| Crystal | Space group | System | Theory | Remark | Result |
|---|---|---|---|---|---|
| Sc2Zn3Pd4Ru3 | P4/mmm, no. 123 | - | ML-r²SCAN | - | bare plasma frequency ωpl 4.12 eV |
| film of largely disordered AlBa on ZrO2, with 4.5 O/nm² at the interface | - | - | ML-r²SCAN | a learned potential made the glass; this method failed a lab check | eWF 3.45 eV |
| ZrSi on ZnO(0001) | - | - | ML-r²SCAN with HSE06 band edges | this method failed a lab check | electron Schottky barrier -0.79 eV |
| Ti2CCl2–single-layer α-In2Se3 (octahedral In down) interface | - | - | ML-r²SCAN+rVV10 with HSE06 band edges | this method failed a lab check | electron Schottky barrier -0.15 eV |
| Al8Se | I4/mmm | - | ML-r²SCAN | - | predicted bandgap energy 0.00 eV |
| Na2Si2O5 | Cmcm | - | ML-r²SCAN | - | incompressibility 61 GPa |
| Ca3MgPtO6 | C2/c, no. 15 | - | ML-r²SCAN+U | - | electron effective mass m* 4.2 m0 |
| Fe2Co3Ge | P6_3/mmc, no. 194 | (11-20) surface | ML-r²SCAN | - | WF 4.44 eV |